N3ScTi2 (0001) surface in P-3m1
functional: an ML model of the study of adsorption in HSE06+D4 (starting from r2SCAN's structures)
adsorption energy of H by HSE06+D4: -1.4 eV

MgS2Tb4 (130) surface in Cmcm
functional: ML-r2SCAN meta-GGA
adsorption energy of H by r2SCAN: -1.1 eV

Sr3CaTa2O9 in P-3m1, (01-12) surface
functional: an ML model of the study of adsorption in HSE06+D4 (starting from r2SCAN's structures)
adsorption energy of OH by HSE06+D4: 1.1 eV

Al4FePt2 (100) surface in I4/mmm
functional: ML-r2SCAN meta-GGA
adsorption energy of NH3 by r2SCAN: -1.0 eV

Ca3Mg4Au4 in Immm, (001) surface
functional: ML-RPBE
adsorption energy of OH by RPBE: -1.8 eV

Li4ScSn3Te8 (10-116) surface in R-3m
functional: ML-BEEF-vdW, on RPBE's structures
adsorption energy of H by BEEF-vdW: 0.2 eV

BNiPd2 (010) surface in Pnma
functional: ML-RPBE
adsorption energy of H by RPBE: -0.3 eV

AsHf9Re4 (11-24) surface in P63/mmc
functional: an ML model of the study of adsorption in HSE06 (starting from r2SCAN+rVV10's structures)
adsorption energy of S by HSE06: -3.7 eV

Zr2Ir3Si5 in Ibam, (101) surface
functional: an ML model of the study of adsorption in HSE06+D4 (starting from r2SCAN's structures)
adsorption energy of CO by HSE06+D4: -1.9 eV

Sr4Te3 (110) surface in Pm-3m
functional: an ML model of the study of adsorption in HSE06 (starting from r2SCAN's structures)
adsorption energy of H by HSE06: -0.9 eV

Si2V2Y (001) surface in I4/mmm
functional: ML-RPBE
adsorption energy of H by RPBE: -0.4 eV

AuCuLa2 (001) surface in Amm2
functional: ML-RPBE
adsorption energy of S by RPBE: -3.0 eV

nickel disilicide (10-11) surface in P6/mmm
functional: ML-r2SCAN meta-GGA
adsorption energy of N by r2SCAN: -0.2 eV

Sn2W (101) surface in I4/mcm
functional: ML-RPBE
adsorption energy of H by RPBE: -0.3 eV

MoN2Sc (001) surface in Pmmn
functional: ML-r2SCAN meta-GGA
adsorption energy of F by r2SCAN: -2.0 eV

BiInO4 (111) surface in P2/c
functional: ML-r2SCAN meta-GGA
adsorption energy of O by r2SCAN: 2.6 eV

AlGe2Mg6 (11-21) surface in P-62m
functional: ML-RPBE
adsorption energy of O by RPBE: -1.9 eV

CaIn2Sn3 in C2/m, (201) surface
functional: ML-RPBE
adsorption energy of H by RPBE: 0.3 eV

GeMo3Si5 (101) surface in C2
functional: ML-RPBE
adsorption energy of H by RPBE: -0.1 eV

GeN3Zr2 (103) surface in Immm
functional: an ML model of the study of adsorption in HSE06 (starting from r2SCAN's structures)
adsorption energy of O by HSE06: -0.6 eV

BaOPbTe (100) surface in Pnma
functional: an ML model of the study of adsorption in HSE06 (starting from r2SCAN's structures)
adsorption energy of H by HSE06: 0.8 eV

Mo3S4 in R-3, (10-11) surface
functional: ML-RPBE
adsorption energy of H by RPBE: 0.2 eV

B2BiS4 (100) surface in P4/nnc
functional: ML-RPBE
adsorption energy of OH by RPBE: 1.0 eV

Pt6InIr5 in Pmmn, (113) surface
functional: ML-RPBE
adsorption energy of H by RPBE: -0.4 eV